Surrogate-model predictions

ML-estimated r2SCAN+rVV10 gives a tetragonal FePt(100)/zircon-type HfSiO₄(101) junction (remark: this method failed a lab check: work of separation) a work of separation of 1.7 J/m².

ML-estimated r2SCAN+rVV10 predicts that a monoclinic Cu₂GeSe₃(010)/cubic NbRuSb(110) junction has a work of separation of 1.8 J/m².

ML-estimated r2SCAN+rVV10 predicts that a L12-ordered CuAu₃(111)/monoclinic HfTe₃(001) junction has a work of separation of 1 J/m².

ML-estimated r2SCAN+rVV10 gives a β-Ta₂N(0001)/orthorhombic Ag₃Sn(100) junction a work of separation of 3.5 J/m².

ML-estimated r2SCAN+rVV10 gives a tetragonal Ta₂B(211)/cubic LaS(100) junction a work of separation of 2.2 J/m².

ML-estimated r2SCAN+rVV10 gives Pm-3m FeNi3(110) on Pnma SrGd2O4(001) (remark: this method failed a lab check: work of separation) a work of separation of 1.7 J/m².

ML-estimated r2SCAN+rVV10 gives Pm-3m CoAl(111) on P4mm BaTiO3(100) (remark: this method failed a lab check: work of separation) a work of separation of 2.4 J/m².

ML-estimated r2SCAN+rVV10 gives Fm-3m NbC(100) on P63/mmc Tm(10-10) a work of separation of 2.8 J/m².

ML-estimated r2SCAN+rVV10 predicts that Im-3m Mo(100) on I4/mcm Mo5Si3(100) has a work of separation of 4.9 J/m².

ML-estimated r2SCAN+rVV10 predicts that a B2 LiTl(110)/hexagonal PdTe(10-10) junction has a work of separation of 1.2 J/m².

ML-estimated r2SCAN+rVV10 predicts that Fd-3m YPt2(110) on P63/mmc Ti(0001) has a work of separation of 4.4 J/m².

ML-estimated r2SCAN+rVV10 gives a B2 PrCd(100)/monoclinic AlNbO₄(20-1) junction (remark: this method failed a lab check: work of separation) a work of separation of 1.9 J/m².

ML-estimated r2SCAN+rVV10 gives Pbam Bi2Al4O9(100) on Pm-3m KZnF3(110) a work of separation of 0.7 J/m².

ML-estimated r2SCAN+rVV10 predicts that a hexagonal Mo₂GaC(0001)/body-centered cubic Na(111) junction has a work of separation of 1.4 J/m².

ML-estimated r2SCAN+rVV10 gives a tetragonal BaS₃(101)/tetragonal CdAs₂(100) junction a work of separation of 0.8 J/m².

ML-estimated r2SCAN+rVV10 gives a cubic ScAl₃(100)/cubic PrH₂(111) junction a work of separation of 1.5 J/m².